According to ML-r²SCAN+rVV10, BAuGe [P3m1] has a volume of 15.1 Å3/atom. According to ML-r2SCAN, Ru4Sb7 [R-3m] has a volume of 21.4 Å3/atom.